These calculated values have been blurred a little, so none is exact

Q: What does approximate HSE give for C on Ga's site next to interstitial F in wurtzite GaN (P63mc) (remark: C_Ga–F_i can rearrange into a lower defect; F_i can rearrange into a lower defect)?
A: The association energy (positive if bound) for C_Ga⁺¹ + F_i⁻¹ -> (C_Ga–F_i)⁰ is 1.41 eV.

Q: What does approximate HSE give for a Sn dopant on a Si site adjacent to a P dopant on a Si site in alpha-quartz SiO2?
A: The association energy (positive if bound) for neutral defects is 1.45 eV.

Task: estimate the approximate HSE result for a N dopant on an O site adjacent to a F dopant on an O site in theta-Al2O3.
Answer: association energy (positive if bound) for EF at the CBM 0 eV

Q: What does approximate HSE give for a Si dopant on a Ga site adjacent to a N dopant on an O site in InGaZnO4 (P2/m, no. 10) (ordered mixed crystal)?
A: The association energy (positive if bound) for N_O⁻¹ + Si_Ga⁺¹ -> (N_O–Si_Ga)⁰ is 0.56 eV.

Q: What does approximate HSE give for interstitial H adjacent to an O dopant on a N site in c-BN?
A: The association energy (positive if bound) for O_N⁺¹ + H_i⁻¹ -> (O_N–H_i)⁰ is 2.38 eV.

Q: What does approximate HSE give for a vacancy of Si next to interstitial O in diamond cubic Si (Fd-3m)?
A: The association energy (positive if bound) for EF at the VBM is 1.93 eV.

Q: What does approximate HSE give for a Ga antisite on the As site adjacent to an As antisite on the Ga site in GaAs?
A: The association energy (positive if bound) for As_Ga⁺² + Ga_As⁻¹ -> (As_Ga–Ga_As)⁺¹ is 1.82 eV.

Q: What does approximate HSE give for a substitutional In impurity adjacent to a substitutional Ga impurity in Ge?
A: The association energy (positive if bound) for Ga_Ge⁻¹ + In_Ge⁻¹ -> (Ga_Ge–In_Ge)⁻² is -0.52 eV.

Task: estimate the approximate HSE result for a Si dopant on a Hf site adjacent to a Sc dopant on a Hf site in baddeleyite-type HfO2.
Answer: association energy (positive if bound) for Sc_Hf⁻¹ + Si_Hf⁻¹ -> (Sc_Hf–Si_Hf)⁻² 0.3 eV

Q: What does approximate HSE give for a N dopant on an O site adjacent to a Hf dopant on an Al site in rhombohedral LaAlO3 (R-3c, no. 167)?
A: The association energy (positive if bound) for Hf_Al⁺¹ + N_O⁻¹ -> (Hf_Al–N_O)⁰ is 0.48 eV.

Q: What does approximate HSE give for a Sr dopant on a Hf site adjacent to a Sr dopant on a Hf site in ordered Hf0.5Zr0.5O2 (Pc, no. 7) (ordered mixed crystal) (remark: Sr_Hf–Sr_Hf(-4) can rearrange into a lower defect)?
A: The association energy (positive if bound) for Sr_Hf⁻² + Sr_Hf⁻² -> (Sr_Hf–Sr_Hf)⁻⁴ is -0.37 eV.

Q: What does approximate HSE give for a B dopant on a Si site adjacent to a B dopant on a Si site in 4H-SiC?
A: The association energy (positive if bound) for EF at the VBM is 0.9 eV.

Q: What does approximate HSE give for a Ti dopant on a Si site adjacent to a Si antisite on the N site in beta-Si3N4?
A: The association energy (positive if bound) for Si_N⁺² + Ti_Si⁰ -> (Si_N–Ti_Si)⁺² is 1.71 eV.

Q: What does approximate HSE give for an In dopant on a Zn site adjacent to a Cl dopant on an O site in ZnO?
A: The association energy (positive if bound) for EF at the VBM is -1.32 eV.

Task: estimate the approximate HSE result for C on S's site next to interstitial H in 2H-MoS2 (P63/mmc).
Answer: association energy (positive if bound) for neutral defects 2.95 eV

Q: What does approximate HSE give for F on O's site next to N on O's site in cubic Y2O3 (Ia-3)?
A: The association energy (positive if bound) for F_O⁺¹ + N_O⁰ -> (F_O–N_O)⁺¹ is -0.4 eV.

Q: What does approximate HSE give for a Ge vacancy defect adjacent to a B dopant on a Si site in zinc-blende Si0.5Ge0.5 (ordered mixed crystal) (remark: B_Si–v_Ge(0) can rearrange into a lower defect; B_Si(-1) can rearrange into a lower defect; v_Ge(0) can rearrange into a lower defect)?
A: The association energy (positive if bound) for EF at the VBM is 0.69 eV.

Task: estimate the approximate HSE result for a Sr vacancy defect adjacent to an Al dopant on a Ti site in antiferrodistortive SrTiO3 (remark: sensitive to the host's soft mode; the perfect host can distort, which the reference lacks; the host may rearrange around Al_Ti–v_Sr(0); the host may rearrange around v_Sr(0)).
Answer: association energy (positive if bound) for Al_Ti⁰ + Vac_Sr⁰ -> (Al_Ti–Vac_Sr)⁰ 0.22 eV

Q: What does approximate HSE give for a Zn vacancy defect adjacent to a Zn vacancy defect in ZnSe (remark: v_Zn–v_Zn(0) can rearrange into a lower defect; the host may rearrange around v_Zn–v_Zn(0); v_Zn–v_Zn can rearrange into a lower defect)?
A: The association energy (positive if bound) for Vac_Zn⁰ + Vac_Zn⁰ -> (Vac_Zn–Vac_Zn)⁰ is 1.37 eV.

Task: estimate the approximate HSE result for a P dopant on a Te site adjacent to a Na dopant on a Cd site in CdTe (remark: the host may rearrange around Na_Cd–P_Te(+2); the host may rearrange around P_Te(+1)).
Answer: association energy (positive if bound) for Na_Cd⁻¹ + P_Te⁺¹ + 2 h⁺ -> (Na_Cd–P_Te)⁺² 0.94 eV

Task: estimate the approximate HSE result for a Ge dopant on a Zr site adjacent to a Ca dopant on a Zr site in monoclinic ZrO2.
Answer: association energy (positive if bound) for Ca_Zr⁻² + Ge_Zr⁰ -> (Ca_Zr–Ge_Zr)⁻² 0.43 eV

Task: estimate the approximate HSE result for N on O's site next to N on O's site in cubic Sc2O3 (Ia-3).
Answer: association energy (positive if bound) for N_O⁺¹ + N_O⁺² -> (N_O–N_O)⁺³ 3.64 eV

Task: estimate the approximate HSE result for a Ga self-interstitial adjacent to a Ca dopant on a Ga site in beta-Ga2O3 (C2/m, no. 12).
Answer: association energy (positive if bound) for EF at midgap 1.61 eV

Q: What does approximate HSE give for Mg on In's site next to interstitial H in zinc-blende InP (F-43m)?
A: The association energy (positive if bound) for Mg_In⁻¹ + H_i⁺¹ -> (Mg_In–H_i)⁰ is 0.6 eV.

Task: estimate the approximate HSE result for a Zn dopant on an In site adjacent to a Zn dopant on an In site in bixbyite In2O3.
Answer: association energy (positive if bound) for Zn_In⁻¹ + Zn_In⁻¹ -> (Zn_In–Zn_In)⁻² -0.28 eV

Q: What does approximate HSE give for an Al vacancy defect adjacent to a Hf dopant on an Al site in AlN (remark: v_Al can rearrange into a lower defect)?
A: The association energy (positive if bound) for Hf_Al⁺¹ + Vac_Al⁻² -> (Hf_Al–Vac_Al)⁻¹ is 2.01 eV.

Task: estimate the approximate HSE result for a B dopant on a Si site adjacent to an Al dopant on a Si site in sinoite (Si2N2O).
Answer: association energy (positive if bound) for EF at the VBM 0.53 eV